According to ML-r2SCAN, BiF3 (P2_12_12_1) has an energy spacing of the two uppermost valence bands of 0.000 eV. At the ML-r2SCAN+rVV10 level, C16H12ClFO2S (P-1) shows an energy spacing of the two uppermost valence bands of 0.032 eV. At the ML-r2SCAN+rVV10 level, FrRb2KCl4 (P63/mmc) shows an energy spacing of the two uppermost valence bands of 0.001 eV. At the ML-r2SCAN+rVV10 level, K2RbPaTe4 (P6_3/mmc) shows an energy spacing of the two uppermost valence bands of 0.073 eV.